# Output of a DFT surrogate for real and hypothetical materials (not simulated directly)

Q: What does ML-HSE06 give for Se vacancy in La3TiSe6 (space group Cmc21) (remark: further charges may be stable)?
A: The trap level E_t − E_v (+1/0) is 1.6 eV.

Task: estimate the ML-r2SCAN+rVV10 with HSE06 band edges result for P63/mmc NiSb(10-11) on P63mc ZnO(11-20) (remark: this method failed a lab check).
Answer: n-type Schottky barrier height 0.2 eV

Q: What does ML-r2SCAN give for orthorhombic scandium aluminum selenide Sc2AlSe (space group Pbam)?
A: The bulk elastic modulus is 78 GPa.

Q: What does ML-r2SCAN+rVV10 give for amorphous Sr66Ti34 oxide (remark: a learned potential made the glass)?
A: The ΔE_f is -3.3 eV/atom.